These calculated values have been blurred a little, so none is exact.

Note that the approximate HSE06 segregation energy from bulk In0.5Al0.5As for substitutional Sc on the Al or In site at the In0.5Al0.5As/InP(001) heterointerface (1.43×10¹⁴ per cm²) is about -0.2 eV.
The predicted segregation energy from bulk Si0.5Ge0.5 for In substituting for Ge or Si at the Si0.5Ge0.5/Si(001) heterointerface (1.69×10¹⁴ per cm²) (remark: the alloy is an ordered stand-in), using approximate HSE06, is 0.1 eV.
The segregation energy from bulk In0.5Al0.5As for Se replacing As at the interface between In0.5Al0.5As and the In0.5Ga0.5As(001) substrate (1.44×10¹⁴ per cm²), according to approximate HSE06, is -0.14 eV.
Density functional theory with approximate r2SCAN puts the segregation energy from bulk GaAs for Si in place of Ga or In at the interface of In0.5Ga0.5P on GaAs(001) (0.78×10¹⁴ per cm²) at -0.07 eV.
The approximate HSE06 data give the segregation energy from bulk Si0.75Ge0.25 for Se substituting for Ge or Si at the Si/Si0.75Ge0.25(001) interface (1.66×10¹⁴ per cm²) (remark: the alloy is an ordered stand-in) as 0.05 eV.
For Al in place of Si at the interface of GaP on Si(001) (1.69×10¹⁴ per cm²), we find the approximate HSE06 interface segregation energy E_seg with respect to bulk Si to be about -1.1 eV.
Result for the Si0.75Ge0.25/Si(001) heterojunction with H incorporated interstitially at the interface (1.69×10¹⁴ per cm²) (remark: the alloy is an ordered stand-in), approximate r2SCAN level, interface segregation energy E_seg with respect to bulk Si: 0.0 eV.
Checked the approximate r2SCAN segregation energy from bulk In0.25Ga0.75As for substitutional Be on the Ga or In site at the In0.25Ga0.75As/GaAs(001) heterointerface (1.56×10¹⁴ per cm²) and got about 0.1 eV.
Going by approximate r2SCAN, the segregation energy from bulk GaAs for Bi replacing As at the interface between Al0.5Ga0.5As and the GaAs(001) substrate (0.78×10¹⁴ per cm²) should be about 0.1 eV.
Method: approximate r2SCAN; property: segregation energy from bulk In0.5Ga0.5As; structure: Te in place of As or P at the interface of In0.5Ga0.5As on InP(001) (1.43×10¹⁴ per cm²); value: -0.01 eV.
Entry for Sb substituting for Ge or Si at the Ge/Si(001) heterointerface (0.84×10¹⁴ per cm²): approximate r2SCAN interface segregation energy E_seg with respect to bulk Si = 0.0 eV.
Approximate HSE06 puts the segregation energy from bulk InP for substitutional Zn on the Al or In site at the In0.5Al0.5As/InP(001) heterointerface (1.43×10¹⁴ per cm²) at -0.2 eV.
Applied to the Si0.75Ge0.25/Si(110) heterojunction with O incorporated interstitially at the interface (0.6×10¹⁴ per cm²) (remark: the alloy is an ordered stand-in), approximate r2SCAN gives the segregation energy from bulk Si0.75Ge0.25 as 0.02 eV.
Question: For interstitial H at the In0.25Ga0.75As/GaAs(001) interface (1.56×10¹⁴ per cm²), what is the segregation energy from bulk GaAs in approximate r2SCAN? Answer: about -0.2 eV.
What does approximate r2SCAN give for the interface segregation energy E_seg with respect to bulk Si of the Si0.75Ge0.25/Si(110) heterojunction with Cl incorporated interstitially at the interface (1.19×10¹⁴ per cm²) (remark: the alloy is an ordered stand-in)? -0.13 eV.
Within the approximate r2SCAN approximation, the segregation energy from bulk In0.5Al0.5As for Sc_Al, Sc_Ga or Sc_In at the In0.5Al0.5As/In0.5Ga0.5As(001) interface (1.44×10¹⁴ per cm²) takes the value -0.07 eV.
Checked the approximate HSE06 segregation energy from bulk GaN for Sc in place of Al or Ga at the interface of Al0.25Ga0.75N on GaN(0001) (2.85×10¹⁴ per cm²) and got about 0.1 eV.
